# Predictions of a model fitted to DFT for real and hypothetical materials (not simulated directly)

Calculations on K2Rb3CaCdBi3 [No. 166] (at 300 K) with ML-r²SCAN+rVV10 yield a median heat-carrier lifetime of 10.7 ps.
Calculations on SrNi3(CO3)4 [C2] (at 300 K) with ML-r²SCAN+U yield a median heat-carrier lifetime of 2.98 ps.